These calculated values have been blurred a little, so none is exact

A nearest-neighbor pair of a F atom at an interstitial site and Si substituting for Hf in monoclinic HfO2 in P21/c was studied in approximate HSE06 (remark: some electrons of Si_Hf–F_i(-3) may be the host's own; Si_Hf–F_i can rearrange into a lower defect; some electrons of Si_Hf(-2) may be the host's own; F_i can rearrange into a lower defect), where its binding energy for Si_Hf(-2) + F_i(-1) → Si_Hf–F_i(-3) equals 0 eV.